Values estimated by a neural network (not first-principles results):

[ML-r²SCAN+rVV10] P42/mnm SnO2(110) on P6422 TaSi2(10-10) (remark: this method failed a lab check): work per unit area to separate the interface into two free surfaces = 2.5 J m-2
[ML-r²SCAN+rVV10] I41/amd Mg2NF(001) on P63mc MoN(10-10) (remark: this method failed a lab check): work per unit area to separate the interface into two free surfaces = 2.1 J m-2
[ML-r²SCAN+rVV10] R-3m CdCl2(0001) on Im-3 IrP3(110) (remark: this method failed a lab check): work per unit area to separate the interface into two free surfaces = 0.3 J m-2
[ML-r²SCAN+rVV10] P-62m NaO(0001) on Fdd2 Au2O3(110) (remark: this method failed a lab check): work per unit area to separate the interface into two free surfaces = 2.0 J m-2
[ML-r²SCAN+rVV10] MnGa(110)/VN(100) interface (remark: this method failed a lab check): work per unit area to separate the interface into two free surfaces = 1.7 J m-2
[ML-r²SCAN+rVV10] Hf₃Ge(100)/TiS₃(001) interface (remark: this method failed a lab check): work per unit area to separate the interface into two free surfaces = 3.8 J m-2
[ML-r²SCAN+rVV10] Sn(101)/AlInP₂(100) [zincblende (110)] interface (remark: this method failed a lab check): work per unit area to separate the interface into two free surfaces = 0.9 J m-2
[ML-r²SCAN+rVV10] GaBO₃(101̄4)/CoSi₂(111) interface (remark: this method failed a lab check): work per unit area to separate the interface into two free surfaces = 1.1 J m-2